Q: What does ML-DFT-PBEsol give for ZnGe2B12 in Pnma?
A: The formation enthalpy is 0.02 eV/atom.

Task: estimate the ML-DFT-r2SCAN result for the (100) surface of Ca4MgCoAg3W3 in Amm2.
Answer: workfunction 2.81 eV

Q: What does ML-r2SCAN+U+rVV10 give for the manganese indium fluoride Mn3In3F11 in P1?
A: The CBM effective mass is 1.16 mₑ.

Q: What does ML-DFT-r2SCAN give for the amorphous HfO2/Y3Pb interface (remark: a learned potential made the glass; this method failed a lab check)?
A: The effective metal work function is 3.25 eV.

Task: estimate the ML-DFT-r2SCAN result for the V_{O}^0 defect in sodium lanthanum hafnium oxide NaLaHf2O6 in Pmn2_1 (O-rich).
Answer: E_form 6.98 eV

Task: estimate the ML-r2SCAN+rVV10 with HSE06 band edges result for CuZn(110) on LaOBr(001) (matlockite structure).
Answer: Schottky barrier to the conduction band 1.93 eV

Task: estimate the ML-DFT-r2SCAN result for amorphous Si56Nb33B11 (remark: a learned potential made the glass; the modulus is about 15% above a fully relaxed glass's).
Answer: E 167 GPa

Task: estimate the ML-r2SCAN and HSE06 result for ordered K3.6Rb2.4CdO4 in P1.
Answer: static k value 10.4

Q: What does ML-r2SCAN+rVV10 with HSE06 band edges give for single-layer BiOI in contact with NbS2 (remark: this method failed a lab check)?
A: The Schottky barrier to the conduction band is 1.31 eV.

Q: What does ML-r2SCAN+rVV10 give for the Cd(0001)/Ti-terminated Ti2GaC(0001) interface (remark: this method failed a lab check)?
A: The work of separation is 2.96 J m⁻².

Q: What does ML-DFT-r2SCAN give for Ni4AlC2Bi in P-6m2?
A: The bulk modulus B_0 is 171 GPa.

Q: What does ML-r2SCAN+U give for the rubidium manganese vanadium fluoride Rb2Mn2V3F17 in R3m (remark: without LO-TO splitting)?
A: The maximum zone-center phonon frequency (no LO-TO splitting) is 658 1/cm.

Task: estimate the ML-DFT-r2SCAN result for Al and Ti on each other's sites in AlTi7S8 in Fm-3m (charge: 0).
Answer: close anti-site pair energy 0.88 eV

Q: What does ML-DFT-r2SCAN give for Zn4AgTe2AsS4 in P2/c?
A: The formation enthalpy is -0.55 eV/atom.

Q: What does ML-r2SCAN+U and HSE06 give for the manganese vanadium oxide Mn2V3O8 in P4_332?
A: The static k value is 16.8.

Q: What does ML-r2SCAN with HSE06's shift give for amorphous Zr88Ba12 oxide (remark: a learned potential made the glass; this method failed a lab check)?
A: The predicted E_g (Tauc) is 5.16 eV.